Estimated by a model fitted to DFT

trigonal CaMg2As2(0001)/tetragonal CaCrO4(100) stack; estimated r2SCAN+rVV10; work of separation: 1.01 J m-2
monoclinic Ni3Sn4(001)/cubic CdTe(100) stack; estimated r2SCAN+rVV10 (remark: this method failed a lab check: work of separation); work of separation: 0.65 J m-2
Fm-3m Ir(111) on P6422 TaSi2(10-11); estimated r2SCAN+rVV10; work of separation: 4.71 J m-2
Pd(001) coating on Ta-terminated Ta2B(001); estimated r2SCAN+rVV10 (remark: this method has passed no lab check, and failed one on pairs that react); work of separation: 5.52 J m-2
tetragonal CuAl2(211)/orthorhombic BaCu2S2(001) stack; estimated r2SCAN+rVV10 (remark: this method failed a lab check: work of separation); work of separation: 2.15 J m-2
tetragonal Pd4Se(100)/monoclinic Pt3Si(10-1) stack; estimated r2SCAN+rVV10; work of separation: 3.28 J m-2
hexagonal Hf5Si3(0001)/cubic Co(100) stack; estimated r2SCAN+rVV10; work of separation: 4.34 J m-2
Fm-3m Rb2S(110) on P42/mnm NiF2(110); estimated r2SCAN+rVV10; work of separation: 0.65 J m-2
trigonal CaI2(0001)/cubic BaF2(111) stack; estimated r2SCAN+rVV10; work of separation: 0.25 J m-2
monoclinic NbTe2(20-1)/tetragonal BaO2(001) stack; estimated r2SCAN+rVV10 (remark: this method failed a lab check: work of separation); work of separation: 0.38 J m-2
cubic IrAs3(110)/cubic K2Te(110) stack; estimated r2SCAN+rVV10; work of separation: 0.9 J m-2
cubic BaNbO3(110)/tetragonal AgLaOS(102) stack; estimated r2SCAN+rVV10 (remark: this method failed a lab check: work of separation); work of separation: 1.41 J m-2
cubic PrMg(110)/cubic ScNi2(110) stack; estimated r2SCAN+rVV10; work of separation: 2.99 J m-2
monoclinic Pt3Si(10-1)/tetragonal Ga2AsP(112) [zincblende (110)] stack; estimated r2SCAN+rVV10 (remark: this method failed a lab check: work of separation); work of separation: 1.93 J m-2
CuAu(101) coating on ReB2(10−10); estimated r2SCAN+rVV10 (remark: this method has passed no lab check, and failed one on pairs that react); work of separation: 3.34 J m-2
cubic GaSb(111)B/rhombohedral MgTiO3(0001) stack; estimated r2SCAN+rVV10; work of separation: 1.01 J m-2
I41md NbAs(101) on Pm-3m CsPbBr3(110); estimated r2SCAN+rVV10 (remark: this method failed a lab check: work of separation); work of separation: 0.85 J m-2
trigonal Ta2N(0001)/tetragonal CoGa3(111) stack; estimated r2SCAN+rVV10; work of separation: 4.14 J m-2
Al(001) coating on SnO(001); estimated r2SCAN+rVV10 (remark: this method failed a lab check: a work of adhesion's change between two substrates); work of separation: 0.55 J m-2
orthorhombic Ni2Ge(100)/tetragonal Hf3Ge2(100) stack; estimated r2SCAN+rVV10; work of separation: 4.22 J m-2
cubic CoSi(100)/cubic Ir2P(100) stack; estimated r2SCAN+rVV10; work of separation: 4.66 J m-2
tetragonal MoB(001)/tetragonal In(110) stack; estimated r2SCAN+rVV10; work of separation: 1.89 J m-2
cubic YH2(111)/cubic Fe4N(100) stack; estimated r2SCAN+rVV10; work of separation: 2.26 J m-2
tetragonal MnPt(110)/cubic Ir2P(110) stack; estimated r2SCAN+rVV10; work of separation: 3.85 J m-2